Estimates from a network trained on simulations for materials that may not exist.

crystal & theory & remark & Schottky barrier Φ$_n$ [eV] \\
\hline
Cr$_3$Si/6H-SiC(000-1) stack & ML-r2SCAN with HSE06 band edges & this method failed a lab check & 1.12 \\
Sc$_3$Si$_5$/N-terminated diamond(110) stack & ML-r2SCAN with HSE06 band edges & this method failed a lab check & 2.43 \\
Rh$_3$Te$_2$/Si(100) stack, with S segregation & ML-r2SCAN with HSE06 band edges & this method failed a lab check & 0.53 \\
PdCoO$_2$/Si(110) stack & ML-r2SCAN with HSE06 band edges & this method failed a lab check & 0.19 \\
Sn/AlGaN$_2$(000-1) stack & ML-r2SCAN with HSE06 band edges & this method failed a lab check & 2.17 \\
Ca$_2$N/Si(110) stack, with Hf segregation & ML-r2SCAN with HSE06 band edges & this method failed a lab check & 0.45 \\
PdBi2 on Ge(001) & ML-r2SCAN with HSE06 band edges & this method failed a lab check & 0.62 \\
TiPdGe on AlGaAs2(001) & ML-r2SCAN with HSE06 band edges & this method failed a lab check & 0.86 \\
ZrGa$_2$/Si(110) stack, with Ir segregation & ML-r2SCAN with HSE06 band edges & this method failed a lab check & 0.47 \\
YB$_{12}$/O-terminated diamond(111) stack & ML-r2SCAN with HSE06 band edges & this method failed a lab check & 3.03 \\
Re/3C-SiC(110) stack & ML-r2SCAN with HSE06 band edges & this method failed a lab check & 0.53 \\
YPb$_3$/4H-SiC(0001) stack & ML-r2SCAN with HSE06 band edges & this method failed a lab check & 1.38 \\